Approximate values from a learned model for materials that may not exist (not simulated directly).

With ML-r²SCAN+rVV10, we obtain for NaAgHg2I6 [R3] an electron m* (∥ c) of 0.40 m₀.

With ML-r²SCAN+rVV10, we obtain for K2Rb3Na3Tl6Se7 [Cmm2] an electron m* (∥ c) of 0.50 m₀.

Calculations on C10H12N6O2 [P2] with ML-r²SCAN+rVV10 yield an electron m* (∥ c) of 4.0 m₀.

Calculations on LuScO3 [I4/mcm] with ML-DFT (r2SCAN) yield an electron m* (∥ c) of 0.80 m₀.

With ML-DFT (r2SCAN), we obtain for CoBSiSe4 [I-4] an electron m* (∥ c) of 1.86 m₀.

With ML-DFT (r2SCAN), we obtain for K2Bi(IO3)5 [Pm] an electron m* (∥ c) of 1.81 m₀.

Calculations on HgZnS2 [R3m] with ML-r²SCAN+rVV10 yield an electron m* (∥ c) of 0.124 m₀.

Calculations on K2YbMgAs2 [P-4m2] with ML-r²SCAN+rVV10 yield an electron m* (∥ c) of 0.64 m₀.

Calculations on V3ZnSi2GeO13 [P1] with ML-r²SCAN+U yield an electron m* (∥ c) of 7.9 m₀.

With ML-DFT (r2SCAN), we obtain for Na2MgGeO4 [I-4] an electron m* (∥ c) of 0.41 m₀.

With ML-DFT (r2SCAN), we obtain for Y2InSbO7 [Imma] an electron m* (∥ c) of 0.40 m₀.

Calculations on Ba2Cu2S3 [C2/m] with ML-r²SCAN+rVV10 yield an electron m* (∥ c) of 0.56 m₀.

With ML-DFT (r2SCAN), we obtain for Hf2FeNiSn2 [I-42d] an electron m* (∥ c) of 1.04 m₀.

Calculations on BiGa2SbO8 [Cmmm] with ML-DFT (r2SCAN) yield an electron m* (∥ c) of 0.182 m₀.

Calculations on AsSe2S [P1] with ML-r²SCAN+rVV10 yield an electron m* (∥ c) of 0.59 m₀.

With ML-DFT (r2SCAN), we obtain for FeSbB6 [Cmce] an electron m* (∥ c) of 1.06 m₀.

Calculations on AgSb2 [P21/c] with ML-r²SCAN+rVV10 yield an electron m* (∥ c) of 0.211 m₀.

Calculations on RbTl2NbS4 [I-42m] with ML-r²SCAN+rVV10 yield an electron m* (∥ c) of 1.82 m₀.

Calculations on Rb4Ag2HgI8Br6 [P42/mmc] with ML-r²SCAN+rVV10 yield an electron m* (∥ c) of 0.40 m₀.

With ML-r²SCAN+rVV10, we obtain for Y2Te3 [Pnma] an electron m* (∥ c) of 0.42 m₀.

With ML-r²SCAN+rVV10, we obtain for NaGaGe2Au3I3 [Pc] an electron m* (∥ c) of 0.49 m₀.

With ML-r²SCAN+rVV10, we obtain for AlNbCl8 [Cmcm] an electron m* (∥ c) of 5.8 m₀.

Calculations on TiNbVO6 [P42nm] with ML-r²SCAN+U yield an electron m* (∥ c) of 2.54 m₀.

Calculations on Ga5HRuSNF6 [P-1] with ML-r²SCAN+rVV10 yield an electron m* (∥ c) of 2.23 m₀.

Calculations on Na3SmU2N6 [C2/m] with ML-DFT (r2SCAN) yield an electron m* (∥ c) of 8.6 m₀.

With ML-DFT (r2SCAN), we obtain for Sr2TcO4 [I4/mmm] an electron m* (∥ c) of 3.4 m₀.

With ML-r²SCAN+rVV10, we obtain for La8In8Co16Te5S35 [P-1] an electron m* (∥ c) of 2.38 m₀.

With ML-r²SCAN+rVV10, we obtain for MgAs2Se4 [R-3m] an electron m* (∥ c) of 0.79 m₀.

Calculations on KCoO2 [P63/mmc] with ML-r²SCAN+U yield an electron m* (∥ c) of 1.66 m₀.

With ML-DFT (r2SCAN), we obtain for BeSiP2 [Pna21] an electron m* (∥ c) of 0.50 m₀.

With ML-r²SCAN+rVV10, we obtain for KGdGeCl6 [P-4] an electron m* (∥ c) of 42 m₀.

Calculations on K6BaO4 [P42/nmc] with ML-DFT (r2SCAN) yield an electron m* (∥ c) of 0.56 m₀.